Surrogate-model predictions

ML-predicted hybrid DFT (HSE06) predicts that a complex of Sc replacing Si and vanadium replacing C in 4H-SiC has a binding energy (positive if they attract) (Sc_Si(0) + vanadium_C(+1) → Sc_Si–vanadium_C(+1)) of 1.48 eV.
estimated hybrid DFT (HSE06) gives a nearest-neighbor Cd_Hf–N_O pair in baddeleyite-type HfO2 a binding energy (positive if they attract) (Cd_Hf(0) + N_O(+5) → Cd_Hf–N_O(+5)) of 1.95 eV.
surrogate hybrid DFT (HSE06) predicts that a nearest-neighbor Fe_Ga–Mn_Ga pair in hexagonal GaN has a binding energy (positive if they attract) (Fe_Ga(0) + Mn_Ga(+2) → Fe_Ga–Mn_Ga(+2)) of 0.06 eV.
ML-predicted hybrid DFT (HSE06) predicts that Ga on Al's site next to N on O's site in θ-Al2O3 [C2/m] has a binding energy (positive if they attract) (Ga_Al(0) + N_O(-1) → Ga_Al–N_O(-1)) of 0.17 eV.
ML-predicted hybrid DFT (HSE06) gives Na on Ga's site next to interstitial Be in beta-Ga2O3 [C2/m] a binding energy (positive if they attract) (Na_Ga(-2) + Be_i(+2) → Na_Ga–Be_i(0)) of 2.35 eV.
ML-predicted hybrid DFT (HSE06) gives a nearest-neighbor W_Zr–K_i pair in HfZrO4 [Pc] (compositionally ordered alloy) a binding energy (positive if they attract) (W_Zr(-3) + K_i(0) → W_Zr–K_i(-3)) of 1.2 eV.
estimated hybrid DFT (HSE06) predicts that a nearest-neighbor W_Si–Va_N pair in Si2N2O [Cmc21] has a binding energy (positive if they attract) (W_Si(-2) + v_N(-1) → W_Si–v_N(-3)) of 1.47 eV.